Ca6Nb3Bi3I2O23 [C2] by ML-r2SCAN -> vibrational Helmholtz energy A_vib at 1000 K -253 meV/atom